# Approximate values from a learned model for known or invented materials (not calculations)

ML-r2SCAN predicts that AlCrRhSe₆ in P4₂nm, #102 has an average phonon wavenumber of 176 cm-1.
ML-r²SCAN+U+rVV10 predicts that KWCl6 in R3 has an average phonon wavenumber of 163 cm-1.